# Properties predicted by machine learning for real and hypothetical materials

IrY electrode on a-HfSiO4, with 7 O/nm² at the interface; ML-r2SCAN (remark: a learned potential made the glass); unrelaxed work of adhesion 2.28 J m⁻²
crystalline NiTaBe2 electrode on a-ZrO2; ML-r2SCAN (remark: a learned potential made the glass); unrelaxed work of adhesion 3.58 J m⁻²